Surrogate-model predictions

Q: What does ML-estimated HSE06 give for the B_Mo-Mg_Mo complex in bulk 2H-MoS2?
A: The pair binding energy for a Fermi level at the conduction band's bottom is -1.39 eV.

Task: estimate the ML-predicted HSE06 result for the nearest-neighbour pair of one Zr atom in place of a host Zn atom and Si on the Zn sublattice in wurtzite ZnO.
Answer: neutral complex dissociation energy -0.87 eV

Task: estimate the estimated HSE06 result for an In atom occupying a C site next to N substituting for C in diamond.
Answer: reaction energy gain for In_C(0) + N_C(+1) → In_C–N_C(+1) 2.4 eV

Task: estimate the surrogate HSE06 result for the C_Si-Ca_Si complex in α-quartz SiO2.
Answer: binding energy (positive if they attract) (C_Si(+1) + Ca_Si(+1) → C_Si–Ca_Si(+2)) 1.44 eV

Task: estimate the ML-estimated HSE06 result for substitutional arsenic on the boron sublattice next to chlorine on the arsenic site in cubic BAs.
Answer: defect-pair binding energy for As_B(+1) + Cl_As(0) → As_B–Cl_As(+1) 1.51 eV

Q: What does surrogate HSE06 give for a complex of Li on the Zn site and P on the Se site in zinc-blende ZnSe in F-43m?
A: The complex binding energy with E_F at the conduction band's bottom is -0.6 eV.

Q: What does ML-estimated HSE06 give for substitutional As on the P site paired with N occupying one P site at nearest-neighbour distance in 3C-GaP?
A: The binding energy evaluated at the valence band's top is 0.07 eV.

Task: estimate the estimated HSE06 result for Pt on Si's site next to Se on C's site in 4H-SiC.
Answer: reaction energy gain for Pt_Si(0) + Se_C(+2) → Pt_Si–Se_C(+2) 0.74 eV

Task: estimate the ML-HSE06 result for the Na_In-Re_In complex in CuAu-I ordered InGaAs2 in P-4m2 (an ordered alloy).
Answer: binding energy when E_F lies at the valence band's top 0.91 eV

Q: What does ML-predicted HSE06 give for a nearest-neighbor pair of a Si vacancy and S in place of one Ge atom in SiGe, ordered as zinc blende (the real alloy is random)?
A: The binding energy (attraction positive) for S_Ge(+1) + v_Si(-1) → S_Ge–v_Si(0) is 2.53 eV.

Task: estimate the ML-estimated HSE06 result for the nearest-neighbour pair of Cd at a site normally held by Hf and the Ti_Hf substitutional defect in monoclinic HfO2 in P21/c.
Answer: pair binding energy (Cd_Hf(-1) + Ti_Hf(0) → Cd_Hf–Ti_Hf(-1)) 0.3 eV

Q: What does ML-estimated HSE06 give for Be on the In sublattice and one Ag atom in place of a host In atom on neighbouring sites in bixbyite In2O3?
A: The reaction energy gain for Ag_In(-2) + Be_In(-1) → Ag_In–Be_In(-3) is -0.51 eV.